compound & space group & case & method & remark & result \\
\hline
SnAl₈Be₂O₁₆ & R3̄m & - & ML-DFT-HSE06 & - & estimated band gap 6.06 eV \\
YHf3Ge4O13 & P4/mmm & - & ML-DFT-r2SCAN & - & formation energy from the elements -2.65 eV per atom \\
Bi₅Y₄La & I4/m & - & ML-DFT-r2SCAN & - & estimated band gap 0.00 eV \\
amorphous SiO2/HfO2 with an oxide layer of 50% Be and 50% Te & - & - & ML-DFT-r2SCAN & a learned potential made the glass; this method failed a lab check; the HfO2 is largely crystalline & change in threshold voltage -0.420 V \\
NaYS₂(101̄4) covered by MgMoN₂(101̄0), lattice match 4 & - & - & ML-r2SCAN+rVV10 & this method failed a lab check & work per unit area to separate the interface into two free surfaces 0.78 J/m^2 \\
amorphous Ni67Ge33 oxynitride with 25% N & - & - & ML-DFT-r2SCAN & a learned potential made the glass & static dielectric constant 12.0 \\
Cs₂₄Pr₈Sb₁₅O₄₈B & P3m1 & - & ML-DFT-r2SCAN & - & bulk elastic modulus 34.5 GPa \\
SeFeB₃ & Cmcm & - & ML-DFT-r2SCAN & - & shear modulus 63 GPa \\
La₅Te₃ & I4/mcm & - & ML-DFT-r2SCAN & - & estimated band gap 0.00 eV \\
InAsP (P fraction 0.6875)–GaAsP (P fraction 0.3125) heterointerface, (001) orientation, at the in-plane lattice constant of In₀.₅Al₀.₅As & - & - & ML-HSE06 with spin–orbit coupling & this method failed a lab check & valence band discontinuity ΔEv (positive if higher in the first layer) -0.32 eV \\
La2PdPt2 & Immm & - & ML-DFT-r2SCAN & - & shear modulus 22.7 GPa \\
NbGdSrBaO₆ & F4̄3m & - & ML-DFT-r2SCAN & - & CBM effective mass 0.73 m_0 \\
C₈H₁₈N₃S₃Sc & P2₁ & - & ML-r2SCAN+rVV10 & - & CBM effective mass 10.6 m_0 \\
amorphous Al69Sb18Ti13 oxide & - & - & ML-DFT-r2SCAN & a learned potential made the glass & formation energy per atom (ΔEf) -2.86 eV per atom \\
ZrHg₅Si₄O₁₅ & Cmm2 & - & ML-HSEsol & - & estimated band gap 2.80 eV \\
P63/mmc Nb2GaC(0001) on Cmc21 Ag2GeS3(100) & - & - & ML-r2SCAN+rVV10 & this method failed a lab check & work per unit area to separate the interface into two free surfaces 3.21 J/m^2 \\
calcium indate & Pnma & - & ML-DFT-r2SCAN & - & ε∞ 4.18 \\
TiS on Ge(001) & - & - & ML-r2SCAN with HSE06 band edges & this method failed a lab check & Schottky barrier height for electrons 0.62 eV \\
Ba3Al9Cu7Se7S13 & Cmc21 & - & ML-r2SCAN+rVV10 & - & effective mass of holes 2.68 m_0 \\
β-Al₀.₂₅In₀.₅Ga₁.₂₅O₃–β-(Al₀.₃₇₅Ga₀.₆₂₅)₂O₃ heterointerface, (010) orientation, at the in-plane lattice constant of β-Ga₂O₃ & - & - & an ML model of a dielectric-dependent hybrid with spin–orbit coupling & this method failed a lab check & valence band discontinuity ΔEv (positive if higher in the first layer) 0.12 eV \\
monolayer GaS supported on PtTe & - & - & ML-r2SCAN+rVV10 with HSE06 band edges & this method failed a lab check & Schottky barrier height for electrons 1.18 eV \\
Th₅S(001) slab & C2/m & - & ML-DFT-r2SCAN & - & surface energy γ 0.92 J/m^2 \\
amorphous SiO₂/HfO₂ gate stack with 3.6×10¹⁴ cations/cm² in its CsO_x dipole layer & - & - & ML-DFT-r2SCAN & a learned potential made the glass; this method failed a lab check; the HfO2 is largely crystalline & change in threshold voltage -2.185 V \\
Fm-3m YP(100) on Im-3 IrP3(100) & - & - & ML-r2SCAN+rVV10 & this method failed a lab check & work per unit area to separate the interface into two free surfaces 1.34 J/m^2 \\
CrCa₂TeO₆ & P2₁/c & - & ML-r2SCAN+U and HSE06 & - & static relative permittivity 13.8 \\
AlP(110)–NbIr₃ interface & - & - & ML-r2SCAN with HSE06 band edges & this method failed a lab check & Schottky barrier height for electrons 0.69 eV \\
LaAl₀.₇₅Sc₀.₂₅O₃–LaGa₀.₅In₀.₅O₃ heterointerface, (001) orientation, at the in-plane lattice constant of Ca₀.₅Pb₀.₅SnO₃ & - & - & an ML model of a dielectric-dependent hybrid with spin–orbit coupling & this method failed a lab check & valence band discontinuity ΔEv (positive if higher in the first layer) 0.06 eV \\
C₃₆H₂₆S₄ & P1̄ & evaluated at temperature T = 300 K & ML-r2SCAN+rVV10 & - & isotope-pure lattice thermal conductivity (LTC) 2.00 W/mK \\
Fe6Pt2B8ICl2 & P-1 & - & ML-DFT-PBEsol & - & shear modulus 26.6 GPa \\
CaZrO₃(001) (orthorhombic perovskite structure) with a Pb(111) overlayer & - & - & ML-r2SCAN+rVV10 & this method failed a lab check & reversible work per unit area to separate the interface into two free surfaces 0.54 J/m^2 \\
CdCaSi₂N₄ & Cc & - & ML-DFT-r2SCAN & - & optical dielectric constant calculated with r2SCAN 4.88 \\
Ca₃BN₃(100)/La₂Zr₂O₇(110) & - & - & ML-r2SCAN+rVV10 with HSE06 band edges & - & valence band discontinuity ΔEv (positive if higher in the film) 3.64 eV \\